Estimates, from a fitted model

Table. ML-estimated energy gap [electron volts].
Bi₃S₂ClO₁₁ | 3.86
Li₁₀In₄SO₁₀ | 3.86
Eu0.95Ba0.05Ga2Se4 (Fddd) | 2.23
Ge3Sb4O12 | 4.14
Gd₀.₃₂Er₀.₆₈VO₄ | 3.61
CrBr₂.₉₁N₀.₀₉ | 1.50
B0.06Ga0.94N | 3.41
Rb₀.₀₅Cs₀.₉₅Cl | 8.06
KGdSe₂ | 3.10
SrSe₂O₅ (strontium diselenite) | 4.23
Na₀.₅Sn₀.₅₈Ge₀.₄₂Pb₁.₇₅S₄ | 1.80
K₂Mo₃S₃O₁₆ | 2.97
RbLu₀.₈In₀.₂S₂ | 3.55
Tl₂Ge(AsS₃)₂ | 1.98
CsCd₄Al₅Te₁₂ | 2.24
Na0.98Cs0.02InSnS4 | 2.42
In₀.₉₈Al₀.₀₂Se | 1.32
CdAg2S2 | 1.47
KGd2AgO4 | 3.47
Bi₂Te₀.₃₈S₂.₆₂ | 0.58
Cs₆OI₄ (P4/mnc, tetragonal) | 3.20
ordered Cs₀.₅K₀.₅AsSe₄ | 1.90
Ga₁.₇₃In₀.₂₇Se₃ | 2.30
CrTl₂GeS₄ | 1.42